A fitted model's guesses (not simulated directly)

ML-RPBE gives the (111) surface of dimagnesium stannide (Mg2Sn) [#225] an E_ad of H using RPBE of 0.86 eV. an ML model of a learned potential predicts that Si-Ti-O glass (cation ratio Si:Ti = 87:13) has a density ρ of 2.26 g/cm3.